Machine-learning estimates, not calculations

ML-r²SCAN+rVV10 run on MnGa(001) grown on SrTiO3(100) (remark: this method failed a lab check: work of separation) finished: work of separation per unit area = 2.5 J m-2
ML-r²SCAN+rVV10 run on Pb(111) grown on Y2BiO2(103) finished: work of separation per unit area = 0.8 J m-2